Approximate values: calculated results with some random noise added.

If you need the partition energy (inside Si0.75Ge0.25 less inside Si) for zinc occupying Ge or Si lattice sites at the interface of Si$_{0.75}$Ge$_{0.25}$ on (001)-oriented silicon (2D concentration of 1.69×10¹⁴ atoms per cm²) (remark: the alloy is an ordered stand-in), approximate DFT-r2SCAN gives -0.29 eV.
The entry for cadmium sitting on aluminum or gallium sites where the AlN layer meets the underlying GaN(0001) (2D concentration of 2.85×10¹⁴ atoms per cm²) records the approximate DFT-r2SCAN partition energy (inside AlN less inside GaN) as 0.0 eV.
Method: approximate DFT-HSE06; property: partition energy (inside In0.5Ga0.5P less inside GaAs); structure: manganese sitting on gallium or indium sites where the In$_{0.5}$Ga$_{0.5}$P layer meets the underlying GaAs(001) (2D concentration of 1.56×10¹⁴ atoms per cm²); value: about -0.1 eV.
The approximate DFT-r2SCAN result for the partition energy (inside In0.5Ga0.5P less inside GaAs) of tin sitting on gallium or indium sites where the In$_{0.5}$Ga$_{0.5}$P layer meets the underlying GaAs(001) (2D concentration of 1.56×10¹⁴ atoms per cm²) is 0.08 eV.
As for H as an interstitial at the interface of Ge on Si(110) (1.59×10¹⁴ per cm²), the partition energy (inside Ge less inside Si) with approximate DFT-HSE06 comes out at 0.04 eV.
The partition energy (inside Si0.5Ge0.5 less inside Si) obtained with approximate DFT-HSE06 for zinc occupying Ge or Si lattice sites at the interface of Si$_{0.5}$Ge$_{0.5}$ on (110)-oriented silicon (2D concentration of 1.19×10¹⁴ atoms per cm²) (remark: the alloy is an ordered stand-in) is about -0.55 eV.
The entry for interstitial hydrogen at the interface of Si$_{0.5}$Ge$_{0.5}$ grown on (001)-oriented silicon (2D concentration of 1.69×10¹⁴ atoms per cm²) (remark: the alloy is an ordered stand-in) records the approximate DFT-r2SCAN partition energy (inside Si0.5Ge0.5 less inside Si) as about 0.08 eV.
Using approximate DFT-HSE06, we find that the partition energy (inside Si0.5Ge0.5 less inside Si) for interstitial oxygen at the interface of Si$_{0.5}$Ge$_{0.5}$ grown on (110)-oriented silicon (2D concentration of 1.19×10¹⁴ atoms per cm²) (remark: the alloy is an ordered stand-in) is about -0.2 eV.
